Machine-learning estimates, not calculations

tetragonal Ta3B2(100) deposited on hexagonal nickel antimonide (10-10)
functional: ML-predicted r2SCAN+rVV10
interface separation energy: 3.05 J/m²

orthorhombic Pt2Ge3(001) deposited on tetragonal Nb21S8(100)
functional: ML-predicted r2SCAN+rVV10
interface separation energy: 3.05 J/m²

tetragonal Nb5Se4(110) deposited on monoclinic Nb2Se3(10-1)
functional: ML-predicted r2SCAN+rVV10
interface separation energy: 0.52 J/m²

tetragonal SrGa4(103) deposited on monoclinic tantalum diarsenide (10-1)
functional: ML-predicted r2SCAN+rVV10
interface separation energy: 1.34 J/m²

rutile-structured iridium oxide (100)–aluminum(001) interface
functional: ML-predicted r2SCAN+rVV10
remark: this method has passed no lab check, and failed one on pairs that react
work of interfacial separation per unit area: 4.82 J/m²

monoclinic hafnium trisulfide (001) deposited on post-perovskite CaPtO3(110)
functional: ML-predicted r2SCAN+rVV10
interface separation energy: 0.56 J/m²

fcc copper(111) deposited on tetragonal Nb3Si2(100)
functional: ML-predicted r2SCAN+rVV10
interface separation energy: 3.29 J/m²

tetragonal tin(100) deposited on trigonal CaMg2As2(10-11)
functional: ML-predicted r2SCAN+rVV10
remark: this method failed a lab check: work of separation
interface separation energy: 0.62 J/m²

rhombohedral KNdTe2(0001) deposited on trigonal magnesium chloride (0001)
functional: ML-predicted r2SCAN+rVV10
interface separation energy: 0.17 J/m²

Fm-3m Ac(111) on P42/mnm RuO2(101)
functional: ML-predicted r2SCAN+rVV10
interface separation energy: 4.09 J/m²

Ruddlesden-Popper Ba2ZrS4(001) deposited on tetragonal Sr4As2O(001)
functional: ML-predicted r2SCAN+rVV10
interface separation energy: 1.14 J/m²

cubic zinc sulfide (111)A deposited on cubic lithium selenide (111)
functional: ML-predicted r2SCAN+rVV10
interface separation energy: 0.56 J/m²

P63/mmc NiSb(10-11) on Im-3 IrAs3(100)
functional: ML-predicted r2SCAN+rVV10
remark: this method failed a lab check: work of separation
interface separation energy: 1.98 J/m²

hexagonal YCu5(10-10) deposited on cubic hafnium nitride (100)
functional: ML-predicted r2SCAN+rVV10
interface separation energy: 2.58 J/m²

R32 Ni3Se2(10-11) on Fm-3m SrCl2(111)
functional: ML-predicted r2SCAN+rVV10
remark: this method failed a lab check: work of separation
interface separation energy: 0.42 J/m²

monoclinic niobium diantimonide (20-1) deposited on cubic dysprosium oxide (110)
functional: ML-predicted r2SCAN+rVV10
remark: this method failed a lab check: work of separation
interface separation energy: 0.71 J/m²

rhombohedral trinickel diselenide (01-12) deposited on antifluorite potassium telluride (110)
functional: ML-predicted r2SCAN+rVV10
remark: this method failed a lab check: work of separation
interface separation energy: 0.47 J/m²

R3m BaTiO3(11-20) on Fd-3m ZnAl2O4(110)
functional: ML-predicted r2SCAN+rVV10
interface separation energy: 2.77 J/m²

Fm-3m Al(100) on P63/mmc WS2(0001)
functional: ML-predicted r2SCAN+rVV10
remark: this method failed a lab check: work of separation
interface separation energy: 0.39 J/m²

Cmcm Ta3N5(001) on C2221 Y3TaO7(100)
functional: ML-predicted r2SCAN+rVV10
interface separation energy: 1.78 J/m²

Ce(111) on HfC(001) (rock salt structure)
functional: ML-predicted r2SCAN+rVV10
remark: this method has passed no lab check, and failed one on pairs that react
work of interfacial separation per unit area: 2.34 J/m²

cubic iron(II,III) oxide (111) deposited on cubic YZn(111)
functional: ML-predicted r2SCAN+rVV10
interface separation energy: 2.83 J/m²

trigonal discandium carbide (0001) deposited on scheelite-type CaZnF4(101)
functional: ML-predicted r2SCAN+rVV10
remark: this method failed a lab check: work of separation
interface separation energy: 2.95 J/m²

I4/mcm Hf2Ge(112) on Fm-3m Co2MnSi(111)
functional: ML-predicted r2SCAN+rVV10
interface separation energy: 4.18 J/m²

titanium disilicide (010) (Fddd) deposited on tetragonal Ta3B2(110)
functional: ML-predicted r2SCAN+rVV10
interface separation energy: 4.08 J/m²

cubic hafnium nitride (100) deposited on PbFCl-type lanthanum fluorosulfide (001)
functional: ML-predicted r2SCAN+rVV10
remark: this method failed a lab check: work of separation
interface separation energy: 1.14 J/m²

monoclinic vanadium pentoxide (001) deposited on orthorhombic calcium hydride (001)
functional: ML-predicted r2SCAN+rVV10
interface separation energy: 0.88 J/m²

Pm-3m HfRu(110) on P-3m1 Ni2In3(01-11)
functional: ML-predicted r2SCAN+rVV10
interface separation energy: 2.71 J/m²

scheelite-structured strontium molybdate (112)–strontium(111) interface
functional: ML-predicted r2SCAN+rVV10
remark: this method failed a lab check: a work of adhesion's change between two substrates
work of interfacial separation per unit area: 0.91 J/m²

wurtzite-structured zinc oxide (11−20)–hafnium(0001) interface
functional: ML-predicted r2SCAN+rVV10
remark: this method failed a lab check: a work of adhesion's change between two substrates
work of interfacial separation per unit area: 3.84 J/m²

rhombohedral Pt2Te3(0001) deposited on monoclinic Ir4Si5(100)
functional: ML-predicted r2SCAN+rVV10
interface separation energy: 0.84 J/m²

hexagonal tantalum disilicide (10-11) deposited on monoclinic Ta6S(001)
functional: ML-predicted r2SCAN+rVV10
interface separation energy: 5.01 J/m²